Calculated results with some random noise added

β-Si3N4, silicon antisite on the nitrogen site next to a nitrogen monovacancy
functional: approximate HSE06
binding energy (positive if they attract) (Si_N(+1) + v_N(-1) → Si_N–v_N(0)): 2.07 eV